Surrogate-model predictions

estimated r²SCAN+rVV10 run on cubic C(110) with a cubic Cu₃Au(100) overlayer (remark: this method failed a lab check: work of separation) finished: ideal work of separation (W_sep) = 3.37 J/m2
estimated r²SCAN+rVV10 run on ilmenite-type CaSnO₃(01-12) with a rosiaite-type PbSb₂O₆(11-20) overlayer finished: ideal work of separation (W_sep) = 1.98 J/m2
estimated r²SCAN+rVV10 run on hexagonal Nb₅N₆(10-12) with a hexagonal V₂AlC(0001) overlayer finished: ideal work of separation (W_sep) = 3.75 J/m2
estimated r²SCAN+rVV10 run on I4/mmm In(001) on I-42m Ag2ZnSnS4(001) (remark: this method failed a lab check: work of separation) finished: ideal work of separation (W_sep) = 0.97 J/m2
estimated r²SCAN+rVV10 run on rhombohedral Al₂O₃(11-23) with a fcc Cu(111) overlayer (remark: this method failed a lab check: work of separation) finished: ideal work of separation (W_sep) = 1.42 J/m2
estimated r²SCAN+rVV10 run on Y(0001) on Ta-ended Ta2N(10−11) (ε-Fe2N structure) (remark: this method has passed no lab check, and failed one on pairs that react) finished: separation work = 3.55 J/m2
estimated r²SCAN+rVV10 run on P213 CoSi(111) on P63/mmc Nb2AlC(0001) finished: ideal work of separation (W_sep) = 5.15 J/m2
estimated r²SCAN+rVV10 run on tetragonal AlInAs₂(100) [zincblende (110)] with a cubic MgAg(110) overlayer (remark: this method failed a lab check: work of separation) finished: ideal work of separation (W_sep) = 1.3 J/m2
estimated r²SCAN+rVV10 run on Fd-3m HfMo2(111) on P-3m1 Hf2N2S(0001) (remark: this method failed a lab check: work of separation) finished: ideal work of separation (W_sep) = 3.11 J/m2
estimated r²SCAN+rVV10 run on orthorhombic Na₂PtO₂(010) with a β-DyH₂(110) overlayer (remark: this method failed a lab check: work of separation) finished: ideal work of separation (W_sep) = 1.12 J/m2
estimated r²SCAN+rVV10 run on cubic NbO(100) with a pyrite-type PdSb₂(100) overlayer finished: ideal work of separation (W_sep) = 2.38 J/m2
estimated r²SCAN+rVV10 run on CrSi2-type TaGe₂(10-11) with a hexagonal MoP(10-11) overlayer finished: ideal work of separation (W_sep) = 2.89 J/m2
estimated r²SCAN+rVV10 run on trigonal MgBr₂(0001) with a hexagonal GaN(0001)A overlayer finished: ideal work of separation (W_sep) = 0.39 J/m2
estimated r²SCAN+rVV10 run on tetragonal SnF₄(001) with a monoclinic AlNbO₄(20-1) overlayer finished: ideal work of separation (W_sep) = 0.22 J/m2
estimated r²SCAN+rVV10 run on orthorhombic Ca₂SnO₄(010) with a cubic GaAs(110) overlayer finished: ideal work of separation (W_sep) = 1.55 J/m2
estimated r²SCAN+rVV10 run on Ni(111)–CaF₂(110) interface (remark: this method failed a lab check: a work of adhesion's change between two substrates) finished: separation work = 0.59 J/m2
estimated r²SCAN+rVV10 run on orthorhombic KAuO₂(001) with a D03 Fe₃Si(111) overlayer (remark: this method failed a lab check: work of separation) finished: ideal work of separation (W_sep) = 0.34 J/m2
estimated r²SCAN+rVV10 run on tetragonal Co₂B(211) with an orthorhombic SrSn(010) overlayer finished: ideal work of separation (W_sep) = 1.84 J/m2
estimated r²SCAN+rVV10 run on TiAl3-type NbGa₃(101) with a CsCl-type PrMg(100) overlayer finished: ideal work of separation (W_sep) = 2.87 J/m2
estimated r²SCAN+rVV10 run on cubic LaPt₂(110) with a tetragonal Mo₅Si₃(110) overlayer finished: ideal work of separation (W_sep) = 3.38 J/m2
estimated r²SCAN+rVV10 run on hexagonal Zr(10-11) with an orthorhombic ScSi(001) overlayer finished: ideal work of separation (W_sep) = 2.83 J/m2
estimated r²SCAN+rVV10 run on SiO₂(001) (P4₁2₁2) with an orthorhombic ScSi(001) overlayer (remark: this method failed a lab check: work of separation) finished: ideal work of separation (W_sep) = 1.93 J/m2
estimated r²SCAN+rVV10 run on Fm-3m Al(111) on C2/m NbTe2(20-1) finished: ideal work of separation (W_sep) = 0.67 J/m2
estimated r²SCAN+rVV10 run on cubic FeNi₃(110) with a B2 PrCd(100) overlayer finished: ideal work of separation (W_sep) = 3.7 J/m2
estimated r²SCAN+rVV10 run on Cu₃Au(111)–TiAl-terminated Ti₃AlN(111) interface (remark: this method has passed no lab check, and failed one on pairs that react) finished: separation work = 3.56 J/m2
estimated r²SCAN+rVV10 run on P42/mnm RuO2(100) on I4/mmm TiGa3(112) finished: ideal work of separation (W_sep) = 3 J/m2
estimated r²SCAN+rVV10 run on tetragonal AgGaSe₂(101) with a face-centered cubic Pd(111) overlayer (remark: this method failed a lab check: work of separation) finished: ideal work of separation (W_sep) = 1.85 J/m2
estimated r²SCAN+rVV10 run on Fdd2 Ag2O3(010) on R-3m B6O(01-12) finished: ideal work of separation (W_sep) = 5.14 J/m2
estimated r²SCAN+rVV10 run on rhombohedral Ga₃PO₇(11-20) with a hexagonal Al₅C₃N(0001) overlayer finished: ideal work of separation (W_sep) = 1.79 J/m2
estimated r²SCAN+rVV10 run on face-centered cubic Ac(111) with a tetragonal Ti₄O₅(100) overlayer finished: ideal work of separation (W_sep) = 1.93 J/m2
estimated r²SCAN+rVV10 run on D03 LaMg₃(111) with a cubic YPo(100) overlayer finished: ideal work of separation (W_sep) = 0.95 J/m2
estimated r²SCAN+rVV10 run on trigonal Mg₃Nb₆O₁₁(11-20) with a cubic Nb₃Ge(110) overlayer (remark: this method failed a lab check: work of separation) finished: ideal work of separation (W_sep) = 2.89 J/m2